Estimates, from a fitted model

# ML-estimated atomic volume [Å³]; ML-estimated Debye temperature Θ_D [kelvins]; ML-estimated bulk modulus K [GPa]; ML-estimated energy of formation [eV per atom]; ML-estimated point of fusion [K]
H1 Na1 O8 Si3 Sr1: 12.6 485 62 -2.92 1273
B2 Cu2 Mn1 O6: 10.2 440 95 -1.89 1325
Be2 Fe3 O7 Rb1: 12.3 484 107 -2.13 1598
EuIn6Ni7: 17.1 283 107 -0.29 1343
Br12 K5 Ni2 O24 Y1: 17.5 211 24.9 -0.74 700
Ba2 F1 Li1 O4 Si1 (P21/m): 14.4 376 79 -3.31 1725
CsAl2Ag3: 24 187 47.9 -0.09 925
La5 Rh3 S9 Se4 Sr1: 22 270 77 -1.73 1615